Neural-network predictions (not simulated directly).

Ti$_2$Ru$_2$SbAs in I4mm
functional: ML-r²SCAN
energy of cohesion: 5.25 eV/atom

Rh$_2$Cd$_3$NbTi$_3$Ca$_3$ in Amm2
functional: ML-r²SCAN
energy of cohesion: 3.71 eV/atom

Fe$_{23}$Re$_6$ in Fmm2
functional: ML-r²SCAN
energy of cohesion: 5.20 eV/atom

Au$_3$Ni$_2$FeMgLa in R$\bar{3}$m
functional: ML-r²SCAN
energy of cohesion: 4.08 eV/atom

SrCuCl$_4$ in P2$_1$/c
functional: ML-r²SCAN+rVV10
energy of cohesion: 3.71 eV/atom

TaBa$_2$LiO in P4/mmm
functional: ML-r²SCAN+rVV10
energy of cohesion: 4.25 eV/atom

Pt$_2$Se in R$\bar{3}$m
functional: ML-r²SCAN+rVV10
energy of cohesion: 5.11 eV/atom

Li2Y3MgSb2C13 in Immm
functional: ML-r²SCAN
energy of cohesion: 6.03 eV/atom

Ti$_5$Si$_2$ in P4/nmm
functional: ML-r²SCAN+rVV10
energy of cohesion: 5.46 eV/atom

monoclinic PaZrK3Cs3Cl14 in Cm
functional: ML-r²SCAN+rVV10
energy of cohesion: 3.95 eV/atom

Cr$_2$TiZrSi$_8$ in R3m
functional: ML-r²SCAN
energy of cohesion: 4.84 eV/atom

HXePbO in R3m
functional: ML-r²SCAN+rVV10
energy of cohesion: 3.08 eV/atom

Al$_2$Pt$_2$RhY$_3$P in Amm2
functional: ML-r²SCAN
energy of cohesion: 5.69 eV/atom

Sn$_4$Ru$_5$Nb$_4$ in P$\bar{4}$3m
functional: ML-r²SCAN
energy of cohesion: 5.75 eV/atom

InMnPd$_{14}$ in P$\bar{6}$m2
functional: ML-r²SCAN
energy of cohesion: 4.14 eV/atom

BiVMg in I4mm
functional: ML-r²SCAN
energy of cohesion: 2.94 eV/atom

NbMn$_3$TaSc$_3$ in R3m
functional: ML-r²SCAN
energy of cohesion: 4.50 eV/atom

Ta$_6$S$_2$C$_3$ in R$\bar{3}$m
functional: ML-r²SCAN
energy of cohesion: 7.69 eV/atom

Pd3NiGe2 in Pmc21
functional: ML-r²SCAN
energy of cohesion: 4.57 eV/atom

In$_2$ZnGeO$_6$ in R3
functional: ML-r²SCAN
energy of cohesion: 4.49 eV/atom

Ba2InSiTe5 in Imm2
functional: ML-r²SCAN+rVV10
energy of cohesion: 3.78 eV/atom

K2BiVO6 in P-1
functional: ML-r²SCAN
energy of cohesion: 4.44 eV/atom

FYSi$_2$Ga$_2$ in P3m1
functional: ML-r²SCAN
energy of cohesion: 4.45 eV/atom

Ir$_{10}$Zr$_3$Mg$_5$Hf$_2$ in P4/mmm
functional: ML-r²SCAN
energy of cohesion: 6.33 eV/atom

B$_2$Hf$_3$P$_5$ in I4/mmm
functional: ML-r²SCAN
energy of cohesion: 5.65 eV/atom

Mo$_2$GdCsO$_8$ in Pbcn
functional: ML-r²SCAN
energy of cohesion: 5.83 eV/atom

Mg$_3$Ba$_2$O$_5$ in Cmc2$_1$
functional: ML-r²SCAN
energy of cohesion: 5.15 eV/atom

Co9Cu2Sn3Pd in P21/m
functional: ML-r²SCAN
energy of cohesion: 4.22 eV/atom

IrSn$_{10}$CuIn$_{12}$La$_3$ in Immm
functional: ML-r²SCAN
energy of cohesion: 3.38 eV/atom

Be$_2$LiRbI$_6$ in P1
functional: ML-r²SCAN+rVV10
energy of cohesion: 2.87 eV/atom

InCsTeSe in C2/c
functional: ML-r²SCAN
energy of cohesion: 2.97 eV/atom

BiZrY in Cmcm
functional: ML-r²SCAN+rVV10
energy of cohesion: 4.97 eV/atom